Machine-learning estimates, not calculations

[ML-predicted r2SCAN+rVV10] hexagonal ScTe(101̄0) on orthorhombic CaAg(010): interface separation energy = 0.65 J m-2
[ML-predicted r2SCAN+rVV10] P6/mmm BaAg5(0001) on P63/mmc Ti3Al(0001): interface separation energy = 2.87 J m-2
[ML-predicted r2SCAN+rVV10] layered LiNbO₂(0001) on rhombohedral Ba₃Nb₂O₈(0001): interface separation energy = 1.49 J m-2
[ML-predicted r2SCAN+rVV10] cubic Ir₃Ge₇(100) on cubic YNiBi(100) (remark: this method failed a lab check: work of separation): interface separation energy = 2.1 J m-2
[ML-predicted r2SCAN+rVV10] cubic ScNiBi(110) on monoclinic PbTi₃O₇(100): interface separation energy = 1.19 J m-2
[ML-predicted r2SCAN+rVV10] cubic LiZn(111) on B2 TiRe(110): interface separation energy = 2.71 J m-2
[ML-predicted r2SCAN+rVV10] rhombohedral RbSmSe₂(0001) on hexagonal BeO(101̄0): interface separation energy = 0.26 J m-2
[ML-predicted r2SCAN+rVV10] zircon-type HfSiO₄(101) on rhombohedral CuRhO₂(011̄2): interface separation energy = 1.39 J m-2
[ML-predicted r2SCAN+rVV10] orthorhombic NiGe(001) on trigonal Ti₃O(0001): interface separation energy = 3.98 J m-2
[ML-predicted r2SCAN+rVV10] fcc Pd(110) on cubic CoSi₂(111): interface separation energy = 4.06 J m-2
[ML-predicted r2SCAN+rVV10] Pm-3m ZrIr3(111) on Fm-3m Rh(110): interface separation energy = 4.69 J m-2
[ML-predicted r2SCAN+rVV10] hexagonal TaS₂(0001) on orthorhombic Zr₃AlN(010): interface separation energy = 3.24 J m-2
[ML-predicted r2SCAN+rVV10] Al(001) coating on AlF₃(011̄2) (rhombohedral trifluoride type) (remark: this method failed a lab check: a work of adhesion's change between two substrates): work of interfacial separation per unit area = 0.36 J m-2
[ML-predicted r2SCAN+rVV10] P-1 CaGe2O5(010) on P4/nmm Bi2OS2(001): interface separation energy = 0.49 J m-2
[ML-predicted r2SCAN+rVV10] tetragonal CuAl₂(101) on rhombohedral HgIn(011̄2): interface separation energy = 1.47 J m-2
[ML-predicted r2SCAN+rVV10] C49 ZrSi₂(001) on bcc Na(110): interface separation energy = 1.03 J m-2
[ML-predicted r2SCAN+rVV10] orthorhombic La₂TiO₅(001) on rhombohedral RbSmO₂(101̄4): interface separation energy = 1.26 J m-2
[ML-predicted r2SCAN+rVV10] tetragonal NbPd₃(001) on spinel MgSc₂S₄(100) (remark: this method failed a lab check: work of separation): interface separation energy = 1.88 J m-2
[ML-predicted r2SCAN+rVV10] hexagonal La(0001) on hexagonal ZrNi₃(101̄0): interface separation energy = 3.43 J m-2
[ML-predicted r2SCAN+rVV10] tetragonal CuAu(101) on body-centered tetragonal In(101): interface separation energy = 1.81 J m-2
[ML-predicted r2SCAN+rVV10] bcc Ta(110) on tetragonal AlInAs₂(100) [zincblende (110)] (remark: this method failed a lab check: work of separation): interface separation energy = 2.73 J m-2
[ML-predicted r2SCAN+rVV10] bcc Ta(100) on orthorhombic MgTi₂O₅(110) (remark: this method failed a lab check: work of separation): interface separation energy = 2.31 J m-2
[ML-predicted r2SCAN+rVV10] monoclinic ZrS₃(001) on monoclinic BiO₂(100): interface separation energy = 0.21 J m-2
[ML-predicted r2SCAN+rVV10] orthorhombic Ni₃B(001) on wurtz-stannite Cu₂HgSiS₄(110) (remark: this method failed a lab check: work of separation): interface separation energy = 2.12 J m-2
[ML-predicted r2SCAN+rVV10] hexagonal TiB₂(101̄2) on fcc Pd(111): interface separation energy = 4.43 J m-2
[ML-predicted r2SCAN+rVV10] P63/mmc Mo2GaC(0001) on R-3m KLuS2(0001) (remark: this method failed a lab check: work of separation): interface separation energy = 0.38 J m-2
[ML-predicted r2SCAN+rVV10] CsCl-type TbZn(111) on cubic HoTe(100): interface separation energy = 1.62 J m-2
[ML-predicted r2SCAN+rVV10] TiAl(101) coating on TiSi₂(001) (C54 structure) (remark: this method has passed no lab check, and failed one on pairs that react): work of interfacial separation per unit area = 3.77 J m-2
[ML-predicted r2SCAN+rVV10] hexagonal NbSi₂(0001) on L10 NbIr(101): interface separation energy = 4.69 J m-2
[ML-predicted r2SCAN+rVV10] CaCu5-type YCo₅(101̄0) on cubic LaMg(100): interface separation energy = 3.44 J m-2
[ML-predicted r2SCAN+rVV10] tetragonal Ni₃P(110) on cubic HoTl(110): interface separation energy = 2.7 J m-2
[ML-predicted r2SCAN+rVV10] half-Heusler LiZnP(110) on cubic Lu₂Ti₂O₇(110): interface separation energy = 0.7 J m-2